Machine-learning estimates, not calculations

Formula	Case	Method	Remark	Result
bixbyite indium(III) oxide	Cd atom occupying an In lattice site paired with a Be atom occupying an In lattice site	surrogate HSE06	shallow levels aren't counted	(2+/+) charge transition level above the VBM 0.19 eV
monoclinic hafnia	Ti atom occupying a Hf lattice site paired with a Na atom occupying a Hf lattice site	ML-HSE06	shallow levels aren't counted	(3-/4-) charge transition level above the VBM 4.68 eV